{"formula": "InSn8PdS6", "sg": "P-6, hexagonal", "xc": "ML-r²SCAN+rVV10", "ω_p [eV]": 2.28}
{"formula": "LaTaO4", "sg": "I41/a, tetragonal", "case": "(112)-oriented surface", "xc": "ML-r2SCAN meta-GGA", "surface energy σ [J/m2]": 0.94}